Estimated by a model fitted to DFT

With ML-HSE06, we obtain for a nearest-neighbor Mo_Hf–F_O pair in monoclinic hafnium dioxide (space group P2₁/c) (remark: shallow levels aren't counted) a transition level above valence band (0/-2) of 5.22 eV.

Calculations on Sc on Si's site next to Zr on Si's site in α-quartz SiO2 (space group P3221) with ML-estimated HSE06 (remark: shallow levels aren't counted) yield a transition level above valence band (0/-1) of 1.9 eV.

With ML-predicted HSE06, we obtain for a nearest-neighbor Zn_Ga–Mn_Ga pair in gallium(III) nitride (remark: shallow levels aren't counted) a transition level above valence band (+1/0) of 0.86 eV.

With ML-predicted HSE06, we obtain for a nearest-neighbor Nᵢ–Ge_Ga pair in monoclinic gallia (remark: shallow levels aren't counted) a transition level above valence band (+3/+2) of 0.91 eV.

With ML-estimated HSE06, we obtain for Re on Zr's site next to Y on Zr's site in monoclinic ZrO2 (space group P21/c) (remark: shallow levels aren't counted) a transition level above valence band (0/-1) of 3.9 eV.

Calculations on a nearest-neighbor Ta_Al–O_N pair in aluminium nitride with ML-HSE06 (remark: shallow levels aren't counted) yield a transition level above valence band (+3/+2) of 2.64 eV.

Calculations on an interstitial vanadium atom complexed with substitutional Zn in elemental silicon with ML-predicted HSE06 (remark: shallow levels aren't counted) yield a transition level above valence band (+1/0) of 0.44 eV.

Calculations on a nearest-neighbor Pd_C–Be_Si pair in 4H-carborundum with ML-estimated HSE06 (remark: shallow levels aren't counted) yield a transition level above valence band (+1/0) of 0.71 eV.